amorphous Al0.9Ti0.1O1.55 on Si by ML-r²SCAN with hybrid band edges (remark: a learned potential made the glass; this method failed a lab check) → conduction-band offset ΔE_c (Al0.9Ti0.1O1.55 relative to Si) 1.18 eV
amorphous Al2O3 on SiGe by ML-r²SCAN with hybrid band edges (remark: a learned potential made the glass; this method failed a lab check) → conduction-band offset ΔE_c (Al2O3 relative to SiGe) 2.07 eV
4H-SiC/a-Mg0.9Hf0.1O1.1 interface by ML-r²SCAN with hybrid band edges (remark: a learned potential made the glass; this method failed a lab check) → conduction-band offset ΔE_c (Mg0.9Hf0.1O1.1 relative to 4H-SiC) -0.03 eV
GaN/a-Tb0.8Nb0.2O1.7 interface by ML-r²SCAN with hybrid band edges (remark: a learned potential made the glass; this method failed a lab check; 4f levels left out) → conduction-band offset ΔE_c (Tb0.8Nb0.2O1.7 relative to GaN) 1.30 eV